Calculated results with some random noise added

When the N_O-Ti_Hf complex in polar orthorhombic HfO2 [Pca21] is calculated with approximate HSE06 (remark: the host may rearrange around N_O–Ti_Hf(+5); the host may rearrange around N_O(+7); N_O(+7) may not be converged; the host may rearrange around Ti_Hf(+2)), the Fermi-level-dependent binding energy at the host's own trapped hole's level is 0.92 eV.